Estimated by a model fitted to DFT

| crystal | symmetry | system | method | remark | result |
|---|---|---|---|---|---|
| hexagonal GeO$_2$ | - | iodine-tin pair (I$_{O}$–Sn$_{Ge}$) | ML-estimated DFT-HSE06 | shallow levels aren't counted | (+2/+1) charge transition level below the CBM 4.78 eV |
| low quartz (SiO$_2$) | - | sulfur-zinc pair (S$_{O}$–Zn$_{Si}$) | surrogate DFT-HSE06 | shallow levels aren't counted | (+2/+1) charge transition level below the CBM 6.08 eV |
| ZB GaAs | - | iodine-oxygen pair (I$_{As}$–O$_{As}$) | surrogate DFT-HSE06 | shallow levels aren't counted | (+3/+1) charge transition level below the CBM 1.11 eV |
| 3C-SiC | F-43m | P on C's site next to interstitial F | estimated DFT-HSE06 | shallow levels aren't counted | (+2/0) charge transition level below the CBM 1.95 eV |
| beta-Ga2O3 | C2/m | Cd on Ga's site next to Mg on Ga's site | ML-estimated DFT-HSE06 | shallow levels aren't counted | (-1/-2) charge transition level below the CBM 2.67 eV |
| θ-Al$_2$O$_3$ | - | bromine-hydrogen pair (Br$_{O}$–H$_{i}$) | ML-DFT-HSE06 | shallow levels aren't counted | (+2/0) charge transition level below the CBM 2.87 eV |
| cubic ZnS | - | complex of titanium on the zinc site and a vanadium interstitial defect | ML-predicted DFT-HSE06 | shallow levels aren't counted | (+1/0) charge transition level below the CBM 0.68 eV |
| wurtzite ZnO | - | hafnium-hydrogen pair (Hf$_{Zn}$–H$_{i}$) | surrogate DFT-HSE06 | shallow levels aren't counted | (+3/+1) charge transition level below the CBM 0.25 eV |
| zincblende ZnSe | - | oxygen-nitrogen pair (O$_{Se}$–N$_{i}$) | surrogate DFT-HSE06 | shallow levels aren't counted | (+1/0) charge transition level below the CBM 1.73 eV |
| diamond cubic Si | Fd-3m | Au on Si's site next to Pt on Si's site | ML-predicted DFT-HSE06 | shallow levels aren't counted | (-1/-2) charge transition level below the CBM 0.1 eV |
| monoclinic ordered Hf$_{0.5}$Zr$_{0.5}$O$_2$ | Pc | boron-lanthanum pair (B$_{Zr}$–La$_{Zr}$), an ordered alloy | ML-DFT-HSE06 | shallow levels aren't counted | (+1/0) charge transition level below the CBM 4.87 eV |
| rutile TiO2 | P42/mnm | Ca on Ti's site next to Fe on Ti's site | ML-DFT-HSE06 | shallow levels aren't counted | (-1/-2) charge transition level below the CBM 2.55 eV |
| HfO2 | Pca21 | Li on Hf's site next to Lu on Hf's site | ML-predicted DFT-HSE06 | shallow levels aren't counted | (-1/-2) charge transition level below the CBM 4.61 eV |
| InGaZnO4 | P2/m | As on Zn's site next to Ca on Zn's site, an ordered alloy | surrogate DFT-HSE06 | shallow levels aren't counted | (+2/+1) charge transition level below the CBM 1.18 eV |